Calculated results with some random noise added

When a vacancy of Hf next to interstitial H in monoclinic HfO2 is calculated with approximate HSE06 (remark: the host may rearrange around v_Hf–H_i(-5); v_Hf–H_i(-5) may not be converged), the -3/-5 charge-state transition energy above the VBM is 5.48 eV.